Estimates for ideal, clean interfaces

We ran estimated r2SCAN+rVV10 on Cmcm TlI(001) on P4/mmm K2PtCl4(001) and found that its W_sep is 0.26 J m-2. When the hexagonal LaGa2(0001)/tetragonal lanthanum oxytelluride (102) interface is calculated with estimated r2SCAN+rVV10 (remark: this method failed a lab check: work of separation), the W_sep is 1.16 J m-2. When the cubic LaCd(100)/tetragonal indium(001) interface is calculated with estimated r2SCAN+rVV10, the W_sep is 2.08 J m-2. When the orthorhombic Ca3VN3(010)/trigonal aluminum phosphate (0001) interface is calculated with estimated r2SCAN+rVV10, the W_sep is 2.3 J m-2. When the cubic Ti3InN(100)/hexagonal Ti2AlC(0001) interface is calculated with estimated r2SCAN+rVV10, the W_sep is 3.63 J m-2. We ran estimated r2SCAN+rVV10 on the cubic gallium phosphide (111)B/rhombohedral cadmium chloride (0001) interface and found that its W_sep is 0.26 J m-2. We ran estimated r2SCAN+rVV10 on the tetragonal Hf3Si2(100)/orthorhombic silver copper sulfide (010) interface (remark: this method failed a lab check: work of separation) and found that its W_sep is 2.83 J m-2. We ran estimated r2SCAN+rVV10 on the orthorhombic V3B4(001)/cubic palladium diarsenide (100) interface and found that its W_sep is 3.22 J m-2.